Neural-network predictions for materials that may not exist (not simulated directly):

Y$_{2}$AlCrTe$_{3}$O$_{3}$ (space group Cc) by ML-r²SCAN => elastic tensor component C$_{13}$ 39 GPa